Properties predicted by machine learning for known or invented materials (not calculations).

Calculations on the cubic ZnS(100)/trigonal Ho2O2Se(0001) heterointerface with ML-r²SCAN+rVV10 with HSE06 band edges (remark: 4f levels left out) yield a valence offset (film less substrate) of -0.96 eV. Calculations on In0.5Al0.1875Ga0.3125As/In0.3125Al0.6875As on In0.625Al0.375As(110) with ML-HSE06+SOC (remark: this method failed a lab check) yield a hole barrier from the first layer into the second of 0.18 eV. Calculations on MoBe15S16 (space group I-42m, No. 121) with ML-hybrid DFT (HSE06) yield an estimated band gap of 1.28 eV. With an ML model of a learned potential, we obtain for amorphous As24Sb30Ge11Se26Te9 a density of 5.23 g/cm³. Calculations on glassy Se-Sb-Ga-Ge (31 at.% Sb, 9 at.% Ga and 8 at.% Ge, balance Se) with ML-r²SCAN+D3 (remark: a learned potential made the glass) yield an estimated gap without tail states of 1.41 eV. Calculations on glassy SiYON (35.4 at.% Si, 1.5 at.% Y, 43.6 at.% O and 19.6 at.% N) with ML-r²SCAN+rVV10 (remark: a learned potential made the glass) yield a Young's modulus of 118 GPa. With ML-r²SCAN and HSE06, we obtain for Ti2MnO6 (space group P-31m, No. 162) a static dielectric constant of 66. Calculations on Ag vacancy in AgThNTe (space group P21) with ML-hybrid DFT (HSE06) (remark: further charges may be stable) yield a transition level above valence band (+1/0) of 0.07 eV. With ML-HSE06+SOC, we obtain for the In0.25Ga0.75P0.9375Sb0.0625–Al0.5625Ga0.4375As0.375Sb0.625 heterointerface, coherently strained to (110)-oriented GaAs (remark: this method failed a lab check) a hole barrier from the first layer into the second of -0.85 eV. Calculations on tetragonal NbPd3(001) deposited on orthorhombic Pt3Ge2(100) with ML-r²SCAN+rVV10 (remark: this method failed a lab check) yield a work of separation of 4.10 J/m². Calculations on GaRhPd2 (space group P4/mmm, No. 123) with ML-DFT (r2SCAN) yield a shear modulus of 61 GPa. With ML-r²SCAN+rVV10, we obtain for Y3CCl6F5 (space group Immm, No. 71) a shear modulus of 14.8 GPa.